| compound | theory | result |
|---|---|---|
| monoclinic Bi2Se3O10(110)/cubic CsBr(110) junction | ML-r²SCAN+rVV10 with HSE06 band edges | valence band offset Ev(Bi2Se3O10) − Ev(CsBr) -1.05 eV |
| orthorhombic Ca2Sn(100)/rhombohedral AlF3(01-12) junction | ML-r²SCAN+rVV10 with HSE06 band edges | valence band offset Ev(Ca2Sn) − Ev(AlF3) 7.04 eV |
| tetragonal Ga2Te5(101)/cubic GaAs(110) junction | ML-r²SCAN+rVV10 with HSE06 band edges | valence band offset Ev(Ga2Te5) − Ev(GaAs) -0.39 eV |
| scheelite ZrGeO4(001)/cubic InP(110) junction | ML-r²SCAN+rVV10 with HSE06 band edges | valence band offset Ev(ZrGeO4) − Ev(InP) -3.18 eV |
| rhombohedral BaTiO3(11-20)/tetragonal CaHCl(001) junction | ML-r²SCAN+rVV10 with HSE06 band edges | valence band offset Ev(BaTiO3) − Ev(CaHCl) -0.47 eV |
| cubic GaP(110)/cubic CdS(110) junction | ML-r²SCAN+rVV10 with HSE06 band edges | valence band offset Ev(GaP) − Ev(CdS) 1.05 eV |
| triclinic Te3SeO8(001)/cubic Ge(100) junction | ML-r²SCAN+rVV10 with HSE06 band edges | valence band offset Ev(Te3SeO8) − Ev(Ge) -3.15 eV |
| cubic Si(111)/tetragonal K2MgH4(001) junction, fit 2 | ML-r²SCAN+rVV10 with HSE06 band edges | valence band offset Ev(Si) − Ev(K2MgH4) 1.09 eV |
| tetragonal K2HgO2(110)/trigonal La2O2S(0001) junction | ML-r²SCAN+rVV10 with HSE06 band edges | valence band offset Ev(K2HgO2) − Ev(La2O2S) -0.75 eV |
| Pm-3m RbCaF3(110) on R-3m YOF(0001) | ML-r²SCAN+rVV10 with HSE06 band edges | valence band offset Ev(RbCaF3) − Ev(YOF) -2.45 eV |
| trigonal AlPO4(0001)/cubic GaAs(111)A junction, fit 2 | ML-r²SCAN+rVV10 with HSE06 band edges | valence band offset Ev(AlPO4) − Ev(GaAs) -4.02 eV |
| cubic RbF(100)/cubic PbS(100) junction | ML-r²SCAN+rVV10 with HSE06 band edges | valence band offset Ev(RbF) − Ev(PbS) -4.34 eV |
| tetragonal Ga2AsP(100) [zincblende (110)]/orthorhombic YCuS2(001) junction | ML-r²SCAN+rVV10 with HSE06 band edges | valence band offset Ev(Ga2AsP) − Ev(YCuS2) 1.15 eV |
| cubic KBr(100)/cubic CrN(100) junction | ML-r²SCAN+rVV10 with HSE06 band edges | valence band offset Ev(KBr) − Ev(CrN) -2.81 eV |
| hexagonal GaS(0001)/rhombohedral GeTe(11-20) junction | ML-r²SCAN+rVV10 with HSE06 band edges | valence band offset Ev(GaS) − Ev(GeTe) -1.34 eV |
| trigonal CaSb2O6(10-11)/orthorhombic CaSO4(001) junction | ML-r²SCAN+rVV10 with HSE06 band edges | valence band offset Ev(CaSb2O6) − Ev(CaSO4) -0.15 eV |
| hexagonal InGaO3(0001)/hexagonal MoTe2(0001) junction | ML-r²SCAN+rVV10 with HSE06 band edges | valence band offset Ev(InGaO3) − Ev(MoTe2) -2.97 eV |
| cubic SrF2(111)/hexagonal MoSe2(0001) junction | ML-r²SCAN+rVV10 with HSE06 band edges | valence band offset Ev(SrF2) − Ev(MoSe2) -4.12 eV |
| cubic Li2Se(110)/cubic CdTe(110) junction | ML-r²SCAN+rVV10 with HSE06 band edges | valence band offset Ev(Li2Se) − Ev(CdTe) -0.92 eV |
| Pm-3m ScF3(110) on Fm-3m SrF2(111) | ML-r²SCAN+rVV10 with HSE06 band edges | valence band offset Ev(ScF3) − Ev(SrF2) -0.71 eV |
| cubic ZnTe(110)/cubic NaF(100) junction | ML-r²SCAN+rVV10 with HSE06 band edges | valence band offset Ev(ZnTe) − Ev(NaF) 4.22 eV |
| trigonal MgCl2(0001)/rhombohedral In6WO12(0001) junction | ML-r²SCAN+rVV10 with HSE06 band edges | valence band offset Ev(MgCl2) − Ev(In6WO12) -1.22 eV |
| tetragonal LaOF(100)/cubic Si(100) junction | ML-r²SCAN+rVV10 with HSE06 band edges | valence band offset Ev(LaOF) − Ev(Si) -3.49 eV |
| monoclinic InGa3N4(010) [wurtzite (11-20)]/NaCl-type LiH(100) junction | ML-r²SCAN+rVV10 with HSE06 band edges | valence band offset Ev(InGa3N4) − Ev(LiH) 0.78 eV |
| cubic Cu3VS4(110)/cubic PbSe(110) junction | ML-r²SCAN+rVV10 with HSE06 band edges | valence band offset Ev(Cu3VS4) − Ev(PbSe) -0.42 eV |
| cubic Si(110)/monoclinic ZnSiO3(110) junction | ML-r²SCAN+rVV10 with HSE06 band edges | valence band offset Ev(Si) − Ev(ZnSiO3) 3.39 eV |
| NaCl-type KH(100)/tetragonal AlInP2(100) [zincblende (110)] junction | ML-r²SCAN+rVV10 with HSE06 band edges | valence band offset Ev(KH) − Ev(AlInP2) -1.14 eV |
| cubic BP(110)/orthorhombic Zn2SnO4(010) [spinel (110)] junction | ML-r²SCAN+rVV10 with HSE06 band edges | valence band offset Ev(BP) − Ev(Zn2SnO4) 2.03 eV |
| rhombohedral B(01-12)/cubic GaN(111)A junction | ML-r²SCAN+rVV10 with HSE06 band edges | valence band offset Ev(B) − Ev(GaN) 1.79 eV |
| triclinic HfZrO4(101) [baddeleyite (-101)]/rhombohedral RbYS2(0001) junction | ML-r²SCAN+rVV10 with HSE06 band edges | valence band offset Ev(HfZrO4) − Ev(RbYS2) -4.63 eV |
| Cmce P(010) on P4/nmm BiOF(001) | ML-r²SCAN+rVV10 with HSE06 band edges | valence band offset Ev(P) − Ev(BiOF) 2.98 eV |
| Cmcm Ta3N5(001) on I-42d CuAlS2(110) | ML-r²SCAN+rVV10 with HSE06 band edges | valence band offset Ev(Ta3N5) − Ev(CuAlS2) -0.84 eV |